Neural-network predictions for known or invented materials (not simulated directly):

K2InGaS4 in C2/c | ML-r2SCAN and HSE06 | static dielectric constant 9.9
cubic Li3CoCl6O12 in Fm-3, #202 | ML-r2SCAN+U | bulk modulus 33.4 GPa
Y2Si2O7(110)–Bi(0001) interface | ML-r2SCAN+rVV10 (remark: this method failed a lab check) | work of separation 0.35 J/m²
In0.25Ga0.75As0.0625P0.9375/AlAsSb (6.25% Sb) heterojunction, coherently strained to (110)-oriented GaAs | ML-HSE06 + spin-orbit coupling (remark: this method failed a lab check) | hole barrier from the first layer into the second 0.00 eV
rhombohedral Zr8ON10 in R-3m, #166, nitrogen-on-oxygen antisite defect | ML-DFT-HSE06 (remark: further charges may be stable) | transition level above valence band (+1/0) 0.15 eV
trigonal Al2Tc3Ge (11-20) surface in P-3m1, #164 | ML-DFT-r2SCAN | work function 4.67 eV
PrTiNi2Sb2 in I-42d | ML-r2SCAN+rVV10 | bulk modulus 112 GPa
TaNb14Mo in P4/mmm | ML-DFT-r2SCAN | predicted band gap 0.00 eV
Sr3Mg3Sc3Sn10Pd12 in R3m | ML-DFT-r2SCAN | predicted band gap 0.00 eV
monoclinic ScK3F6 in C2/m, #12 | ML-DFT-HSE06 | predicted band gap 8.99 eV
Y2TaN6 in I4/mcm, (112) surface | ML-DFT-PBEsol | surface energy 0.79 J/m²
CuNa14AlO16 in P4/mmm | ML-DFT-r2SCAN | mean electron effective mass 2.35 electron masses
monoclinic Sn2Ag3Zn2Hf3 in P2_1/m, #11 | ML-r2SCAN, quasi-harmonic to first order | mean linear thermal expansion at 300 K by r2SCAN 13.4 10⁻⁶/K
Nd3NbBi2O10 in Pbca | ML-DFT-r2SCAN | electronic permittivity 4.90
InAs(110)–V3Rh interface | ML-r2SCAN with HSE06 band edges (remark: this method failed a lab check) | electron barrier -0.43 eV
SrTiO3(100)/ScNbO4(010) heterojunction | ML-r2SCAN+rVV10 with HSE06 band edges | valence offset (film less substrate) 1.04 eV
monoclinic Bi2Ag2TeSe3 in C2, #5, selenium vacancy | ML-DD-RSH-CAM (remark: further charges may be stable) | transition level above valence band (0/-1) 0.62 eV
Hf2NiPtAl4 in Amm2 | ML-DFT-r2SCAN | predicted band gap 0.00 eV
monoclinic WZn2SrN4 in Pc, #7 | ML-DFT-r2SCAN | predicted band gap 2.51 eV
BaTiO3/YInO3 heterojunction, coherently strained to (001)-oriented LaGa0.25Sc0.75O3 | an ML model of a dielectric-dependent hybrid + spin-orbit coupling (remark: this method failed a lab check) | hole barrier from the first layer into the second 0.23 eV
C30H30HgN4 in P-1 | ML-DFT-r2SCAN | electronic permittivity by r2SCAN 3.09
monoclinic Zn3Si2Pt2PbO13 in Cm, #8 | ML-DFT-r2SCAN | shear modulus 59 GPa
orthorhombic Al2YScO6 in Pmn2_1, #31 | ML-DFT-r2SCAN | bulk modulus 219 GPa
rhombohedral Zn3Al3Ir8Ta8Li3Ge2 in R3m, #160 | ML-TASK | predicted band gap 0.99 eV
tetragonal In5AgTe4S4 in P-42m, #111 | ML-HSE06 with spin-orbit coupling where it matters, averaged at 300 K, over all directions | mean hole mass in HSE06 0.82 mₑ
CdSb3O8 in P-421m | ML-DFT-r2SCAN | predicted band gap 0.00 eV
monoclinic CoTl8TaTe2O6 in Pm, #6 | ML-r2SCAN+U | mean electron effective mass 0.85 electron masses
monoclinic CaAs4 in P2_1/c, #14, Ca_{i} diffusion, ion charge: 2, path: the easiest | ML-HSE06 on a learned potential's paths | migration barrier 0.62 eV
tetragonal Ag3BiTe4 in I-42m, #121 | ML-PBEsol + spin-orbit coupling | resistivity at 300 K 82 μΩ cm
tetragonal Ga4Cu2Ge2PdAu6 in P4/mbm, #127 | ML-DFT-HSE06 | predicted band gap 0.00 eV
tetragonal HfZnSc2As4 (100) surface in I4/mmm, #139 | ML-DFT-r2SCAN | surface energy 0.67 J/m²
orthorhombic B2GeTe4 in Cmce, #64, temperature: 300 | ML-r2SCAN+rVV10 | mean lattice thermal conductivity with one isotope of each element at 300 K by the Boltzmann equation in r2SCAN 3.5 W/(m K)